# Values estimated by a neural network for known or invented materials (not calculations)

- film of tetragonal Ga2AsP (100) [zincblende (110)] on tetragonal Si3Ge (210) [diamond structure (310)]: ML-r2SCAN+rVV10 with HSE06 band edges barrier height for holes going from the film to the substrate -0.34 eV
- film of cubic ruthenium monosilicide (110) on trigonal CaMg2As2 (10-11): ML-r2SCAN+rVV10 with HSE06 band edges barrier height for holes going from the film to the substrate 0.55 eV